Estimated by a model fitted to DFT

Q: What does surrogate r²SCAN+rVV10 give for P21/c Ba2TiO4(001) on P-3m1 Sm2O2Se(01-11)?
A: The work of separation (WoS) is 0.79 J m⁻².

Q: What does surrogate r²SCAN+rVV10 give for P42/ncm AuBr(001) on I4/mcm SrS2(001)?
A: The work of separation (WoS) is 0.2 J m⁻².

Q: What does surrogate r²SCAN+rVV10 give for sodium magnesium fluoride (001) [Pnma] with a BaSiN<sub>2</sub> (010) [Cmce] overlayer?
A: The work of separation (WoS) is 0.4 J m⁻².

Task: estimate the surrogate r²SCAN+rVV10 result for F-43m CdTe(100) on P42/mnm ZnF2(110).
Answer: work of separation (WoS) 0.42 J m⁻²